Estimates for ideal, clean interfaces

compound	method	remark	ideal work of separation [J m⁻²]
HfMo2 (100) [Fd-3m] covered by FeNi3 (100) [Pm-3m]	ML-predicted r2SCAN+rVV10	-	4.9
Pm-3m SrTiO3(110) on F-43m GaN(110)	ML-predicted r2SCAN+rVV10	-	1.7
BaAgP (10-10) [P6_3/mmc] covered by PdSi (011) [Pnma]	ML-predicted r2SCAN+rVV10	this method failed a lab check: work of separation	1.2
Ba2ZnSb2 (010) [Ibam] covered by WC (10-11) [P-6m2]	ML-predicted r2SCAN+rVV10	this method failed a lab check: work of separation	1.4
K2PtCl4 (001) [P4/mmm] covered by MgS (100) [Fm-3m]	ML-predicted r2SCAN+rVV10	-	0.1
FePt (101) [P4/mmm] covered by Zn (0001) [P6_3/mmc]	ML-predicted r2SCAN+rVV10	-	3.3
Mg2NF (001) [I4_1/amd] covered by TaN (11-20) [P-62m]	ML-predicted r2SCAN+rVV10	this method failed a lab check: work of separation	2.1
ZrSe2 (0001) [P-3m1] covered by NdB6 (111) [Pm-3m]	ML-predicted r2SCAN+rVV10	this method failed a lab check: work of separation	0.5
SrF2 (110) [Fm-3m] covered by HfTe2 (0001) [P-3m1]	ML-predicted r2SCAN+rVV10	this method failed a lab check: work of separation	0.2
C2/m BiSe2(100) on F-43m LiAlSi(110)	ML-predicted r2SCAN+rVV10	-	1.4
PbTe (100) [Fm-3m] covered by Pt3Si (110) [C2/m]	ML-predicted r2SCAN+rVV10	this method failed a lab check: work of separation	1.4
ZrN (100) [Fm-3m] covered by YSi (111) [Cmcm]	ML-predicted r2SCAN+rVV10	-	1.4